Surrogate-model predictions

P-421c Pd4Se(100) on Pnma BaCu2Se2(001) / ML-predicted r2SCAN+rVV10 (remark: this method failed a lab check: work of separation) / work of separation W<sub>sep</sub> 2.3 J/m²
AcH<sub>2</sub>(110) on IrAs<sub>3</sub>(110) / ML-predicted r2SCAN+rVV10 (remark: this method failed a lab check: work of separation) / work of separation W<sub>sep</sub> 2.3 J/m²
Ir<sub>2</sub>P(100) on HfTe<sub>5</sub>(010) / ML-predicted r2SCAN+rVV10 / work of separation W<sub>sep</sub> 1.4 J/m²
Cmcm HfTe5(010) on R-3m KDyS2(0001) / ML-predicted r2SCAN+rVV10 (remark: this method failed a lab check: work of separation) / work of separation W<sub>sep</sub> 0.4 J/m²
ZrTe<sub>2</sub>(0001) on CaCrO<sub>4</sub>(101) / ML-predicted r2SCAN+rVV10 (remark: this method failed a lab check: work of separation) / work of separation W<sub>sep</sub> 0.3 J/m²
TaRu(101) on ZrPtGe(001) / ML-predicted r2SCAN+rVV10 / work of separation W<sub>sep</sub> 3.8 J/m²
Pt(110) on MnTe(10-10) / ML-predicted r2SCAN+rVV10 (remark: this method failed a lab check: work of separation) / work of separation W<sub>sep</sub> 2.4 J/m²
YP(100) on GaAs(100) / ML-predicted r2SCAN+rVV10 (remark: this method failed a lab check: work of separation) / work of separation W<sub>sep</sub> 1.3 J/m²